Estimates from a network trained on simulations (not first-principles results).

crystal	theory	remark	formation energy per atom [eV atom⁻¹]
glassy Si-Y-O-N (cation ratio Si:Y = 88:12, N/(N+O) = 0.63)	ML-r2SCAN+rVV10	a learned potential made the glass	-1.81
amorphous Ti46Sb17Se37	ML-r2SCAN+rVV10	a learned potential made the glass	-0.74
glassy Zr₀.₅₅Pb₀.₂₆Al₀.₁₉Ox	ML-r2SCAN+rVV10	a learned potential made the glass	-3.09
amorphous Ni65Bi22Hf13 oxide	ML-r2SCAN+rVV10	a learned potential made the glass	-1.82
glassy Ti₀.₃₆Ge₀.₃₃Ta₀.₃₁Ox	ML-r2SCAN+rVV10	a learned potential made the glass	-2.69
amorphous Si74Ca26 oxynitride with 17% N	ML-r2SCAN+rVV10	a learned potential made the glass	-2.74
amorphous Ge55Se34Te11	ML-r2SCAN+rVV10	a learned potential made the glass	-0.03
amorphous Si88Zr9Cr3	ML-r2SCAN	a learned potential made the glass	0.17
amorphous Si85O15 at 2.358 g/cm³	ML-r2SCAN+rVV10	a learned potential made the glass	-0.33
glassy tantalum-carbon (10 at.% Ta and 90 at.% C, density 2.555 g/cm³)	ML-r2SCAN+rVV10	a learned potential made the glass	0.50
glassy Mg–Ti–Te–Se (37 at.% Mg, 22 at.% Ti, 18 at.% Te and 23 at.% Se)	ML-r2SCAN+rVV10	a learned potential made the glass	-0.76
glassy Ti₀.₆₃W₀.₂₂Si₀.₁₅Ox	ML-r2SCAN+rVV10	a learned potential made the glass	-2.93
glassy P–C–N (47 at.% P, 24 at.% C and 29 at.% N, density 2.847 g/cm³)	ML-r2SCAN+rVV10	a learned potential made the glass	-0.21
amorphous Si24Ag17S33Se26	ML-r2SCAN+rVV10	a learned potential made the glass	-0.38
amorphous Si87B13	ML-r2SCAN	a learned potential made the glass	0.27
amorphous As33Ge5Se62	ML-r2SCAN+rVV10	a learned potential made the glass	-0.06
glassy Zr-Al-Sc-O-N (cation ratio Zr:Al:Sc = 83:11:6, N/(N+O) = 0.31)	ML-r2SCAN+rVV10	a learned potential made the glass	-2.97
amorphous As51Te32Se17	ML-r2SCAN+rVV10	a learned potential made the glass	0.08
glassy Ge–Si–Te–Se (45 at.% Ge, 10 at.% Si, 18 at.% Te and 27 at.% Se)	ML-r2SCAN+rVV10	a learned potential made the glass	-0.04
glassy In₀.₆₈Zn₀.₁₉Sc₀.₀₇Sn₀.₀₆Ox	ML-r2SCAN+rVV10	a learned potential made the glass	-1.88
glassy Ta-La-Hf-O-N (cation ratio Ta:La:Hf = 38:31:31, N/(N+O) = 0.1)	ML-r2SCAN+rVV10	a learned potential made the glass	-3.32
glassy Si-Sr-O-N (cation ratio Si:Sr = 92:8, N/(N+O) = 0.91)	ML-r2SCAN+rVV10	a learned potential made the glass	-1.26
glassy Al₀.₆₄Ca₀.₃Si₀.₀₆Ox	ML-r2SCAN+rVV10	a learned potential made the glass	-3.26
glassy BaHfZrOx (Ba:Hf:Zr = 90:6:4)	ML-r2SCAN+rVV10	a learned potential made the glass	-2.95
glassy Ta–Se (14 at.% Ta and 86 at.% Se)	ML-r2SCAN+rVV10	a learned potential made the glass	-0.25
glassy Si₀.₆₄Y₀.₁₅P₀.₁₃Al₀.₀₈Ox	ML-r2SCAN+rVV10	a learned potential made the glass	-3.03
glassy Sn₀.₅Ga₀.₄₁Zn₀.₀₉Ox	ML-r2SCAN+rVV10	a learned potential made the glass	-1.83
melt-quenched amorphous La–Sn (56 at.% La and 44 at.% Sn)	ML-r2SCAN	a learned potential made the glass	-0.59
glassy Ga–Si–As–S (14 at.% Ga, 19 at.% Si, 9 at.% As and 58 at.% S)	ML-r2SCAN+rVV10	a learned potential made the glass	-0.53
amorphous Si51Ba25Ti15La9 oxide	ML-r2SCAN+rVV10	a learned potential made the glass	-3.23
amorphous Si45Fe35Hf20 oxide	ML-r2SCAN+rVV10	a learned potential made the glass	-2.88
amorphous Rh36Ti29B35	ML-r2SCAN	a learned potential made the glass	-0.54